Machine-learning estimates, not calculations

crystal	symmetry	case	theory	remark	result
C-type Y2O3	-	tin–germanium defect pair (Sn(Y)–Ge(Y))	surrogate hybrid DFT (HSE06)	shallow levels aren't counted	E_c − ε(2-/0) 1.54 eV
Si2N2O	Cmc21	tungsten–oxygen defect pair (W(Si)–O(N))	ML-predicted hybrid DFT (HSE06)	shallow levels aren't counted	E_c − ε(2+/3+) 5.71 eV
monoclinic HfO2	P21/c	tantalum–scandium defect pair (Ta(Hf)–Sc(Hf))	surrogate hybrid DFT (HSE06)	shallow levels aren't counted	E_c − ε(-/0) 0.9 eV
sapphire (Al2O3)	-	phosphorus–magnesium defect pair (P(O)–Mg(Al))	estimated hybrid DFT (HSE06)	shallow levels aren't counted	E_c − ε(0/+) 5.57 eV
wurtzite GaN	-	cobalt–sulfur defect pair (Co(i)–S(N))	ML-estimated hybrid DFT (HSE06)	shallow levels aren't counted	E_c − ε(2+/3+) 2.54 eV
hexagonal BN	-	sodium–aluminum defect pair (Na(B)–Al(B))	surrogate hybrid DFT (HSE06)	shallow levels aren't counted	E_c − ε(-/0) 3.27 eV
wurtzite BeO	P63mc	Mg on Be's site next to interstitial Be	ML-hybrid DFT (HSE06)	shallow levels aren't counted	E_c − ε(0/2+) 3.5 eV
monoclinic ZrO2	P21/c	Ga on O's site next to W on Zr's site	estimated hybrid DFT (HSE06)	shallow levels aren't counted	E_c − ε(2+/3+) 2.88 eV